Surrogate-model predictions

Fm-3m Pd(100) on Fm-3m PbSe(110) was studied in ML-estimated r2SCAN+rVV10 (remark: this method failed a lab check: work of separation), where its work of separation equals 1.9 J/m². ZnGeN2(100) covered by Tb(10-11) was studied in ML-estimated r2SCAN+rVV10 (remark: this method failed a lab check: work of separation), where its work of separation equals 3.2 J/m². Within ML-estimated r2SCAN+rVV10, Cmcm TiSi2(001) on Cmce P(010) (remark: this method failed a lab check: work of separation) is found to have a work of separation of 0.7 J/m². Within ML-estimated r2SCAN+rVV10, Ti8C5(01-15) covered by Tc(0001) is found to have a work of separation of 3.9 J/m². Mo2C(101) covered by ZrSiS(001) was studied in ML-estimated r2SCAN+rVV10, where its work of separation equals 2 J/m². Within ML-estimated r2SCAN+rVV10, a Mg(0001)/corundum-structured In2O3(11−20) stack (remark: this method failed a lab check: a work of adhesion's change between two substrates) is found to have a work of separation of 2.1 J/m². Within ML-estimated r2SCAN+rVV10, trigonal SiO2(01-11) covered by Pb(110) (remark: this method failed a lab check: work of separation) is found to have a work of separation of 0.7 J/m². AuZn(100) covered by MoP(10-11) was studied in ML-estimated r2SCAN+rVV10, where its work of separation equals 3 J/m². PtAs2(110) covered by YZn(110) was studied in ML-estimated r2SCAN+rVV10 (remark: this method failed a lab check: work of separation), where its work of separation equals 2.9 J/m². Within ML-estimated r2SCAN+rVV10, MnTe(10-12) covered by CoGa(110) (remark: this method failed a lab check: work of separation) is found to have a work of separation of 1.4 J/m². CdF2(111) covered by Nb3B4(101) was studied in ML-estimated r2SCAN+rVV10 (remark: this method failed a lab check: work of separation), where its work of separation equals 1.9 J/m². Within ML-estimated r2SCAN+rVV10, Mg2Si(110) covered by Ba2PbO4(001) is found to have a work of separation of 1.8 J/m². MgBe2N2(10-11) covered by ZnAl2O4(100) was studied in ML-estimated r2SCAN+rVV10, where its work of separation equals 1.6 J/m². RbCl(100) covered by PtCoO2(11-20) was studied in ML-estimated r2SCAN+rVV10 (remark: this method failed a lab check: work of separation), where its work of separation equals 0.7 J/m². Within ML-estimated r2SCAN+rVV10, SiC(111)B (F-43m) covered by Li2O(111) is found to have a work of separation of 2.2 J/m². Within ML-estimated r2SCAN+rVV10, AlInP2(100) [zincblende (110)] covered by IrSi(010) (remark: this method failed a lab check: work of separation) is found to have a work of separation of 2.1 J/m². Within ML-estimated r2SCAN+rVV10, cubic C(111) covered by ZrNi3(10-10) (remark: this method failed a lab check: work of separation) is found to have a work of separation of 4.9 J/m². Within ML-estimated r2SCAN+rVV10, cubic CdSe(110) covered by ScNbO4(110) is found to have a work of separation of 0.5 J/m². Within ML-estimated r2SCAN+rVV10, K2SO4(100) covered by Hf(0001) (remark: this method failed a lab check: work of separation) is found to have a work of separation of 0.6 J/m². ScB2(0001) covered by HfN(100) was studied in ML-estimated r2SCAN+rVV10, where its work of separation equals 4 J/m². SrPd2(100) covered by Hf3AlN(001) was studied in ML-estimated r2SCAN+rVV10, where its work of separation equals 3 J/m². Pt3Sn(111) on PdSi(011) (MnP structure) was studied in ML-estimated r2SCAN+rVV10 (remark: this method has passed no lab check, and failed one on pairs that react), where its work of separation equals 3 J/m². Mo2N(001) covered by ZrW2(100) was studied in ML-estimated r2SCAN+rVV10, where its work of separation equals 4 J/m². Within ML-estimated r2SCAN+rVV10, Ca3PN(100) covered by BaMoO3(100) (remark: this method failed a lab check: work of separation) is found to have a work of separation of 2.5 J/m². Within ML-estimated r2SCAN+rVV10, Pm-3m TaIr3(111) on P63/mmc Ti2InN(0001) is found to have a work of separation of 5.8 J/m². Within ML-estimated r2SCAN+rVV10, TlCl(110) covered by PrCd(111) (remark: this method failed a lab check: work of separation) is found to have a work of separation of 1.2 J/m². Within ML-estimated r2SCAN+rVV10, SrCaSi(001) covered by NbPd3(112) (remark: this method failed a lab check: work of separation) is found to have a work of separation of 2.2 J/m². CuAl(10-1) covered by CrB(111) was studied in ML-estimated r2SCAN+rVV10, where its work of separation equals 3 J/m². Within ML-estimated r2SCAN+rVV10, Bi2Al4O9(001) covered by tetragonal BaTiO3(100) is found to have a work of separation of 1 J/m². Nb(110) covered by Cu15Si4(100) was studied in ML-estimated r2SCAN+rVV10, where its work of separation equals 3.9 J/m². Within ML-estimated r2SCAN+rVV10, VNi3(112) covered by NbP(103) is found to have a work of separation of 3.9 J/m². Within ML-estimated r2SCAN+rVV10, P4/mmm FePd(101) on I4/mmm KAgO(110) (remark: this method failed a lab check: work of separation) is found to have a work of separation of 0.8 J/m².